Output of a DFT surrogate for real and hypothetical materials.

The (11-20) surface of YScZn4B2Ru4 (R3m) was studied in ML-r²SCAN, where its work function φ equals 4.03 eV.